Predictions of a model fitted to DFT for real and hypothetical materials.

film of TiB$_{2}$ on Si(110) by ML-r2SCAN meta-GGA → specific interfacial energy 1.91 J/m^2
Ta2Si on SiGe(110) by ML-r2SCAN meta-GGA → specific interfacial energy 1.43 J/m^2
film of Nb$_{3}$Sb on Si(001) by ML-r2SCAN meta-GGA → specific interfacial energy 0.82 J/m^2
film of V$_{3}$Pd on Si(110) by ML-r2SCAN meta-GGA → specific interfacial energy -0.02 J/m^2